Estimates, from a fitted model

# ML-estimated band gap [eV]; ML-estimated static relative permittivity; ML-estimated highest Raman-active frequency [cm⁻¹]
Mg0.9Ti0.1O is 5.0 11.4 590
Sn0.69Al0.31O2 is 4.3 11.7 830
Te1.2Rh2S3O10.8 is 2.4 8.4 1100
V1.98Yb0.02O5 is 2.2 18.7 1000
FeSb4Si4 is 0.59 26.7 420
NaSi2 is 0.9 17.0 480
Zr1.03Se1.88S0.12 is 1.1 38.3 290
Ba4Ho6S13 (space group P21/m, No. 11) is 2.8 14.1 320
RbFeCdO3 is 2.3 11.7 660
Li6Nb3Cd6Fe2N13 is 1.8 21.1 760
ordered CsTe0.5S1.5 is 2.4 8.1 400
thulium niobate (TmNbO4) is 4.9 18.2 820
Ba0.98Pb0.02SF is 2.5 9.5 500
KHf3H4N3O4 (space group P-1, No. 2) is 3.6 13.9 2400
TaIr0.98Sb0.02Ge is 1.7 22.5 230
Na2Pd(IO3)6 is 2.0 8.9 840